Surrogate-model predictions (not first-principles results):

With ML-r2SCAN, we obtain for hexagonal ordered Al0.25In0.5Ga0.25P [P63/mcm] an electron effective mass including polaronic renormalisation of 0.22 m_0.